Formula  Method  Remark  Result
BAs(110) on ZnGa2O4(110)  ML-r2SCAN+rVV10 with HSE06 band edges  -  VBO (BAs − ZnGa2O4) 3.40 eV
MgH2(100) on LaCuOS(001)  ML-r2SCAN+rVV10 with HSE06 band edges  -  VBO (MgH2 − LaCuOS) -2.53 eV
HgF2(110) on Ba2SnO4(001)  ML-r2SCAN+rVV10 with HSE06 band edges  -  VBO (HgF2 − Ba2SnO4) -1.28 eV
RbHoO2(10-14) on MgCl2(0001)  ML-r2SCAN+rVV10 with HSE06 band edges  4f levels left out  VBO (RbHoO2 − MgCl2) 4.32 eV
KF(100) on MgGeAs2(001)  ML-r2SCAN+rVV10 with HSE06 band edges  -  VBO (KF − MgGeAs2) -3.77 eV
SnS(100) on ZrSiO4(110)  ML-r2SCAN+rVV10 with HSE06 band edges  -  VBO (SnS − ZrSiO4) 4.63 eV
Ca4As2O(103) on Zn2SnO4(100) [spinel (110)]  ML-r2SCAN+rVV10 with HSE06 band edges  -  VBO (Ca4As2O − Zn2SnO4) 2.54 eV
CdTe(110) on hexagonal MoS2(0001)  ML-r2SCAN+rVV10 with HSE06 band edges  -  VBO (CdTe − MoS2) 0.17 eV